Crystal; Symmetry; Method; Result
Ca4HfSi4Ni4; Fd-3m, #227; ML-r2SCAN; plasma frequency ωp 2.3 eV
GaAu2; P-3, #147; an ML model of the bands' velocities (r²SCAN, with PBEsol's spin-orbit correction); r2SCAN plasma frequency 5.7 eV
Ba4MgAl3; Pbcm, #57; ML-r2SCAN; plasma frequency ωp 1.6 eV
Ga3S; R-3m; ML-r²SCAN+rVV10; plasma frequency ωp 6.7 eV